Compound  Symmetry  System  Functional  Remark  Result
Zn2GeO4  P-1  Dy on Ge's site  ML-r2SCAN with HSE06 band edges  further charges may be stable; 4f levels left out  transition level above valence band (0/-1) 1.35 eV
BaCo4Sb2O12  I4/m  -  ML-r2SCAN+U  -  shear modulus 70 GPa
(101)-oriented Ga7Li14Pd15Si surface  Pm  -  ML-RPBE  -  adsorption energy of O by RPBE -0.75 eV
YOF  P21/c  Mg on Y's site  ML-HSE06  further charges may be stable  transition level above valence band (0/-1) 0.88 eV